Q: What does ML-r2SCAN meta-GGA give for SnAuV4C2 (space group P-6m2)?
A: The formation energy is -0.4 eV per atom.

Q: What does ML-r²SCAN+rVV10 give for α-Ge3N4(10-10) deposited on cubic PbSe(110) (remark: this method failed a lab check)?
A: The work of separation is 1.3 J/m².

Q: What does an ML model of a dielectric-dependent hybrid + spin-orbit coupling give for the junction between K0.5Na0.5TaO3 and LaLuO3 (substrate: LSAT(001)) (remark: this method failed a lab check)?
A: The hole barrier from the first layer into the second is -0.8 eV.

Q: What does ML-r²SCAN+rVV10 give for amorphous Zn67Zr33 oxide (remark: a learned potential made the glass)?
A: The Young's modulus is 106 GPa.

Task: estimate the ML-r2SCAN meta-GGA result for Na2SrS2O8 (space group C2/c).
Answer: static dielectric constant 8

Task: estimate the ML-r2SCAN meta-GGA result for AcSb2 (space group P6/mmm).
Answer: formation energy -0.9 eV per atom

Q: What does ML-r2SCAN meta-GGA give for scandium oxyorthosilicate (space group P2/c) (temperature: 300)?
A: The mean lattice thermal conductivity with one isotope of each element at 300 K by the Boltzmann equation in r2SCAN is 5 W/(m K).

Q: What does ML-r²SCAN with HSE06 band edges give for the Hf5Si3/Si(111) interface, with segregated S (remark: this method failed a lab check)?
A: The electron barrier is 0.4 eV.

Task: estimate the ML-r2SCAN meta-GGA result for ZnAg2BaF6 (space group P2_1/c).
Answer: mean electron effective mass 0.5 electron masses

Q: What does ML-r2SCAN meta-GGA give for the V_Fe⁰ defect in ferric oxide (space group Pbcn) (under iron-rich conditions)?
A: The formation energy is 6.0 eV.

Task: estimate the ML-DD-RSH-CAM result for the Sb_Se defect in GeSeS (space group P2_1/c) (remark: further charges may be stable).
Answer: transition level above valence band (0/-1) 2.0 eV

Q: What does ML-r2SCAN meta-GGA give for the (110) surface of full-Heusler GaScCo2?
A: The work function is 4.1 eV.

Task: estimate the ML-HSEsol result for KZn8Ga8Ag7Te24 (space group C2/c).
Answer: electronic permittivity 8

Q: What does ML-r2SCAN meta-GGA give for Y in dilute solid solution in zirconium (space group P6_3/mmc)?
A: The heat of solution from its element is 0.4 eV.

Task: estimate the ML-r2SCAN meta-GGA result for Rb2SrPo2O6 (space group R-3m).
Answer: mean electron effective mass 1.2 electron masses

Q: What does ML-DD-RSH-CAM give for the Be_i defect in BeCdTe2 (space group Pna2_1) (remark: further charges may be stable)?
A: The transition level above valence band (0/-1) is 2.2 eV.